Machine-learning estimates, not calculations

a titanium aluminide (101)/rock salt-type niobium carbide (110) stack was studied in surrogate r²SCAN+rVV10 (remark: this method has passed no lab check, and failed one on pairs that react), where its work of separation equals 4.14 J/m².

I41md NbP(103) on Pnma Ni2Si(100) was studied in surrogate r²SCAN+rVV10, where its work of separation equals 3.46 J/m².

Within surrogate r²SCAN+rVV10, Au(111) on YTaO4(010) (M′-fergusonite structure) (remark: this method failed a lab check: a work of adhesion's change between two substrates) is found to have a work of separation of 0.53 J/m².

the PtCoO2(11-20)/tetragonal yttrium disilicide (001) interface was studied in surrogate r²SCAN+rVV10, where its work of separation equals 3 J/m².

Within surrogate r²SCAN+rVV10, the Mo3B2(100)/Ti3O(0001) interface is found to have a work of separation of 5.14 J/m².

Within surrogate r²SCAN+rVV10, Ir(111) on Mo2B(101) (CuAl2 structure) (remark: this method has passed no lab check, and failed one on pairs that react) is found to have a work of separation of 5.18 J/m².

Within surrogate r²SCAN+rVV10, the molybdenum(110)/silicon ditelluride (01-11) interface is found to have a work of separation of 3.29 J/m².

the tin(101)/hexagonal silicon nitride (11-20) interface was studied in surrogate r²SCAN+rVV10 (remark: this method failed a lab check: work of separation), where its work of separation equals 2.05 J/m².

the CuMnAs(001)/strontium orthovanadate (01-12) interface was studied in surrogate r²SCAN+rVV10 (remark: this method failed a lab check: work of separation), where its work of separation equals 0.89 J/m².

a thallium(0001)/thortveitite-type yttrium disilicate (111) stack was studied in surrogate r²SCAN+rVV10 (remark: this method failed a lab check: a work of adhesion's change between two substrates), where its work of separation equals 0.49 J/m².

the Pd3S(001)/rhombohedral lanthanum aluminate (11-20) interface was studied in surrogate r²SCAN+rVV10 (remark: this method failed a lab check: work of separation), where its work of separation equals 1.54 J/m².

Within surrogate r²SCAN+rVV10, the YGe(010)/magnesium bromide (0001) interface (remark: this method failed a lab check: work of separation) is found to have a work of separation of 0.38 J/m².